{"formula": "Fe17Ni12", "sg": "I-43m", "xc": "ML-r²SCAN", "ħω_p [eV]": 4.51}
{"formula": "Ba2V6O15(TeO3)2", "sg": "C2/m", "case": "Ba migration by the vacancy mechanism, charge: 2, path: the easiest", "xc": "ML-r²SCAN on a learned potential's paths", "migration energy [eV]": 1.94}
{"formula": "amorphous Y63S31Ta6 oxynitride with 10% N", "xc": "ML-r²SCAN", "remark": "a learned potential made the glass", "estimated Eg (with band tails) [eV]": 3.62}
{"formula": "Bi4Ga12Zn", "sg": "Im-3m", "xc": "ML-r²SCAN", "bulk modulus K [GPa]": 55}
{"formula": "Si0.59375Ge0.40625/Si0.28125Ge0.59375Sn0.125 on In0.125Ga0.875As(110)", "xc": "ML-HSE06+SOC", "remark": "this method failed a lab check", "valence band offset Ev(first layer) − Ev(second layer) [eV]": -0.27}
{"formula": "NaF (110) (rock salt structure)/Ni (001) interface", "xc": "ML-r²SCAN+rVV10 with HSE06 band edges", "ΦBn [eV]": 3.16}
{"formula": "amorphous As62Al38 oxide", "xc": "ML-r²SCAN", "remark": "a learned potential made the glass", "formation energy per atom (ΔEf) [eV/atom]": -2.35}
{"formula": "O2S3Th3", "sg": "I4/mmm", "case": "(110) slab", "xc": "ML-RPBE", "Ead of H using RPBE [eV]": -0.49}